## MgSnP2 (I-42d), C on P's site
ML-HSE06 results
remark: further charges may be stable
transition level ε(-/0) measured from the VBM: 0.3 eV

## LiTaO3 (R3c, rhombohedral), substitutional Sn impurity at the O site (Sn_O)
ML-r2SCAN with HSE06 band edges results
remark: further charges may be stable
transition level ε(0/+) measured from the VBM: 4.0 eV

## Sc2S3 (Fddd, orthorhombic), Sc hopping between interstitial positions, ion charge: 3, path: the easiest
ML-r2SCAN+rVV10 on a learned potential's paths results
diffusion energy barrier: 2.1 eV

## Sc3AlAs4 (P-43m, cubic)
ML-r2SCAN and r2SCAN+rVV10 results
ε(0): 11

## LaSe(100)/monoclinic ZrO2(11-1) contact
ML-r2SCAN+rVV10 with HSE06 band edges results
remark: this method failed a lab check
ΦBn: 0.5 eV

## a-Se35S65
ML-r2SCAN+D3 results
remark: a learned potential made the glass
estimated band gap excluding tail states: 2.2 eV

## CdBeSe2 (I-42d), Se on Cd's site
ML-r2SCAN+rVV10 with HSE06 band edges results
remark: further charges may be stable
transition level ε(-/0) measured from the VBM: 1.9 eV

## SrAlP (Pnma, orthorhombic), (102)-oriented surface
ML-r2SCAN+rVV10 results
E_vac − EF: 2.8 eV